Every entry in this file is a machine-learned estimate of what the listed functional would return, not a calculated or measured result. Some random noise has been added.

Surrogate r2SCAN+rVV10 puts the film-substrate work of separation (including relaxation, with the impurity remaining on the surface where it is more stable) for the Pt3Sn(111)/MgF2(101) interface with 8.9 atoms/nm² of Cl (remark: this method failed a lab check: a work of adhesion's change between two substrates) at 0.6 J m-2.
The surrogate r2SCAN+rVV10 prediction for the relaxed work of separation of Sn(100)/tetragonal zirconia-type ZrO2(001) with F at an areal density of 3.5 nm^-2 between film and substrate (remark: this method failed a lab check: a work of adhesion's change between two substrates) is 1.16 J m-2.
Next is the VSi2/Si(110) heterointerface hosting substitutional Al on the Si site (remark: an idealized interface), where surrogate DFT-r2SCAN puts the interface segregation energy at about -1.0 eV.
Next is Mg substituting for Si sitting between the TaN film and the Si(111) surface (remark: an idealized interface), where surrogate DFT-r2SCAN puts the dopant segregation energy (positive if the dopant prefers the semiconductor interior to every interface site) at -3.8 eV.
Method: surrogate DFT-r2SCAN; property: interfacial work of separation (both surfaces relaxed, impurity retained by the one that binds it more strongly); structure: the CuPd(110)-on-bixbyite-type In2O3(110) interface carrying 4.1e14 atoms/cm² of B (remark: not checked against measurements); value: about 2.0 J m-2.
The short answer is that the surrogate DFT-r2SCAN relaxed separation work (lower of the values for leaving the impurity on the film or on the substrate) for the Os(0001)/ReB2(11-20) boundary decorated with 0.45 ML of Mn (remark: not checked against measurements) is 5.1 J m-2.
Surrogate DFT-r2SCAN | Se on the Si sublattice at the buried interface of Yb3Ge5 (AlB2 type with ordered vacancies)-covered Si(111) (remark: an idealized interface) | segregation energy per dopant atom | -1.4 eV
In this work, the E_bind (neutral pair from neutral constituents, positive = bound) for the Pd_i-Sb_Si associate in Si at the surrogate DFT-HSE06 level is 0.3 eV.
If surrogate DFT-HSE06 is used for the Sn3V cluster in diamond cubic Si (Fd-3m) after capturing Ti at an interstitial site, the resulting neutral-interstitial binding energy is 1.86 eV.
The surrogate DFT-HSE06 value of the binding energy (positive if they attract) (between neutral defects) for Ni on Al's site next to Ta on Al's site in theta-Al2O3 (C2/m) is 1.4 eV.
